Estimated by a model fitted to DFT

With estimated r²SCAN+rVV10, we obtain for cubic LaRu₂(110) covered by body-centered cubic Ta(110) a separation work of 4.5 J/m^2.